Surrogate-model predictions

According to surrogate r2SCAN+rVV10, Hf (10$\bar{1}$1)/InTe (111) has a work of separation (WoS) of 2.38 J m-2.
At the surrogate r2SCAN+rVV10 level, Ba$_4$Sb$_2$O (101)/RbAlF$_4$ (100) shows a work of separation (WoS) of 0.48 J m-2.